Machine-learning estimates for possibly hypothetical materials.

At the ML-r²SCAN level, rhombohedral Ba2Pt6InP (space group R-3m) shows a reflectance (dip in reflectance) of 46.1 %. At the ML-r²SCAN level, orthorhombic YHf2ZrN4 (space group Imma) shows a reflectance (dip in reflectance) of 14.6 %. According to ML-r²SCAN, K3Ba4Zn6Ga13Ag10 (space group Pmm2) has a reflectance (dip in reflectance) of 55.3 %. According to ML-r²SCAN, Mg7ZrAl8Cu8Ir8 (space group Cmcm) has a reflectance (dip in reflectance) of 46.2 %. At the ML-r²SCAN level, rhombohedral Ba12Si4Ni18Ge3Bi8 (space group R-3m) shows a reflectance (dip in reflectance) of 37.3 %. According to ML-r²SCAN, Th2Mn3Ga3O2 (space group P-3m1) has a reflectance (dip in reflectance) of 44.8 %. At the ML-r²SCAN level, tetragonal Na2Tl (space group I-42m) shows a reflectance (dip in reflectance) of 53.6 %. At the ML-r²SCAN level, Ca2Sn2Pb (space group P4/mbm) shows a reflectance (dip in reflectance) of 50.1 %. According to ML-r2SCAN+rVV10, cubic Ba3AsO (space group Pm-3m) has a reflectance (dip in reflectance) of 9.5 %. According to ML-r²SCAN, orthorhombic Mo4Fe3Si5 (space group Amm2) has a reflectance (dip in reflectance) of 47.1 %. At the ML-r2SCAN+rVV10 level, orthorhombic La5SbSe4 (space group Immm) shows a reflectance (dip in reflectance) of 16.1 %. According to ML-r²SCAN, tetragonal NFe2Rh (space group P4/mmm) has a reflectance (dip in reflectance) of 49.2 %. At the ML-r²SCAN level, tetragonal Sc2Zr2BiAs (space group I4mm) shows a reflectance (dip in reflectance) of 38.2 %. According to ML-r²SCAN, tetragonal MgRu4Si6 (space group I-42m) has a reflectance (dip in reflectance) of 35.9 %. At the ML-r2SCAN+rVV10 level, tetragonal Sc7As3Se6 (space group I4/mmm) shows a reflectance (dip in reflectance) of 33.7 %. At the ML-r²SCAN level, tetragonal Li5Pd4As (space group P4/m) shows a reflectance (dip in reflectance) of 46.4 %.